Predictions of a model fitted to DFT for possibly hypothetical materials.

formula; functional; remark; ε_s
amorphous As38Se9Te53; ML-r²SCAN; a learned potential made the glass; 24.2